ML-r²SCAN+rVV10 gives non-crystalline In0.14S0.86 (remark: a learned potential made the glass) a Young's modulus of 16.6 GPa.